Machine-learning estimates (not calculations).

A neutral Ga vacancy in LaRh2GaSb (P4/nmm) (Ga-rich) was studied in ML-r2SCAN, where its formation energy E_f equals 1.73 eV.

Within ML-r2SCAN, Fr2RbZnF6 (Fm-3m) (remark: without LO-TO splitting) is found to have a highest-frequency Γ mode without LO–TO splitting of 442 cm⁻¹.

Cs4Rb3Na2Ga3Bi2Br24 (P2_1) was studied in ML-r2SCAN+rVV10, where its bulk modulus K equals 13.8 GPa.

Paired Sr-on-Hf and Hf-on-Sr antisites in strontium hafnium selenide (Pnma) (charge: 0) was studied in ML-r2SCAN, where its site-exchange energy for two neighboring atoms equals 2.48 eV.

Within ML-HSE06, Na2Zn5S6 (P-4m2) (remark: without LO-TO splitting) is found to have a highest-frequency Γ mode without LO–TO splitting of 362 cm⁻¹.

NiIn2 (Cmce) was studied in ML-r2SCAN, where its plasma frequency equals 5.20 eV.

the Sr2BiNbO6 (111) surface (P2_1/c) (from the bulk band edges) was studied in ML-HSE06, where its ionisation energy equals 5.74 eV.

Within ML-r2SCAN with HSE06 band edges, a substitutional C impurity at the Sb site (C_Sb) in SrCdZnSb2 (P3m1) (under the most favorable growth conditions for the defect) (remark: further charges may be stable) is found to have a formation energy ΔE_f with the Fermi level at the center of the bandgap of 2.97 eV.

cubic TaN(100) with a BaCO3(101) overlayer was studied in ML-r2SCAN+rVV10 (remark: this method failed a lab check), where its work of separation per unit area equals 0.80 J/m².

CaCN2(01-12) covered by CdF2(110) was studied in ML-r2SCAN+rVV10 with HSE06 band edges, where its hole barrier from CdF2 into CaCN2 equals -3.67 eV.

Within ML-r2SCAN+U, SrCuMg14O16 (C2/m) is found to have a m_e* of 11.5 m_e.

Within ML-r2SCAN+rVV10, P-1 HfZrO4(001) [baddeleyite (001)] on C2/m As2Te3(001) (remark: this method failed a lab check) is found to have a work of separation per unit area of 0.40 J/m².

Within ML-HSE06, Zn6GaBi (P4/mmm) is found to have an estimated VBM–CBM gap of 0.00 eV.

Within ML-r2SCAN+rVV10, the Ce(001)/WO3(001) (monoclinic tungsten trioxide structure) interface (remark: this method failed a lab check) is found to have an interface separation energy of 3.21 J/m².

A substitutional Cl impurity at the S site (Cl_S) in LiCu2NbS4 (I-4) was studied in ML-HSE06 (remark: further charges may be stable), where its E(+/0) - E_VBM equals 1.47 eV.

lithium in iridium at 550 K was studied in ML-r2SCAN, where its free energy of grain boundary segregation equals -0.38 eV.

Within ML-r2SCAN+rVV10, C36H34ZnN2O6 (P-1) is found to have an estimated VBM–CBM gap of 2.60 eV.

Within ML-r2SCAN with HSE06's shift, amorphous Co68Ta21Te11 oxide (remark: a learned potential made the glass; this method failed a lab check) is found to have an estimated optical band gap (Tauc) of 4.03 eV.

Within ML-r2SCAN+rVV10, Ba12Al3Sn3Te20 (C2) is found to have an ε(0) of 16.6.

the InxGa1−xAs (x = 0.1875)/Ge1−xSnx (x = 0.0625) heterojunction, coherently strained to (001)-oriented GaAs was studied in ML-HSE06+SOC (remark: this method failed a lab check), where its electron barrier from In0.1875Ga0.8125As into Ge0.9375Sn0.0625 equals 0.11 eV.

the ZrGeSb (001) surface (Pnma) was studied in ML-r2SCAN, where its surface energy per unit area equals 0.99 J/m².

Within ML-r2SCAN+rVV10, Pm-3m LaMg(100) on Pmc21 AlInN2(110) [wurtzite (10-10)] (remark: this method failed a lab check) is found to have a work of separation per unit area of 2.85 J/m².

The (11-20) surface of Mn2Rh7Mg3 (P-3m1) was studied in ML-RPBE, where its adsorption energy of atomic nitrogen at the GGA-RPBE level equals -0.70 eV.

Sn on Bi's site in Li3Ag3Bi6P4Se16 (P1) was studied in an ML model of the study of a defect (r2SCAN, against HSE06's band edges) (remark: further charges may be stable), where its ΔE_f of the defect at midgap under optimal growth conditions for its formation equals 0.24 eV.

Within ML-r2SCAN, quasi-harmonic to first order, TaZn5 (Cmmm) is found to have an α_V/3 at 300 K (r2SCAN) of 15.3 10⁻⁶/K.

Within ML-r2SCAN+rVV10, amorphous germanium-antimony-selenium (25 at.% Ge, 33 at.% Sb and 42 at.% Se) (remark: a learned potential made the glass) is found to have a mass density ρ_m of 5.22 g/cm3.

Within ML-HSE06, a substitutional N impurity at the S site (N_S) in magnesium sulfide (F-43m) (remark: further charges may be stable) is found to have an E(0/-) - E_VBM of 1.34 eV.

Within ML-r2SCAN, BaSrV2O7 (P-1) is found to have an average linear thermal expansivity at T = 300 K of 12.8 10⁻⁶/K.

Within ML-r2SCAN, the (001) surface of NaInZrO4 (P21/c) is found to have an ionisation energy of 5.48 eV.

the CuGd8(BF4)7F4 (-211) surface (P1) was studied in ML-r2SCAN, where its surface energy per unit area equals 0.35 J/m².

Within ML-r2SCAN+rVV10, Hf2TiIn3 (P-3m1) is found to have a modulus of rigidity of 56 GPa.

In2W2O9 (P-1) was studied in ML-r2SCAN, where its hole effective mass m_p* equals 5.1 m_e.